Estimated by a model fitted to DFT

With estimated HSE06 hybrid DFT, we obtain for a Li atom occupying a Ga lattice site complexed with a Nb atom occupying a Ga lattice site (LiGa–NbGa) in β-gallium sesquioxide a pair binding energy (positive means attraction) for Fermi level at the host's own trapped hole's level of -0.17 eV.

Calculations on a C atom occupying a Ga lattice site complexed with a Nb atom occupying a Ga lattice site (CGa–NbGa) in cubic gallium monoarsenide with ML-HSE06 hybrid DFT yield a pair binding energy (positive means attraction) for (C_{Ga}–Nb_{Ga})³⁺ from C_{Ga}¹⁺ + Nb_{Ga}²⁺ of -0.35 eV.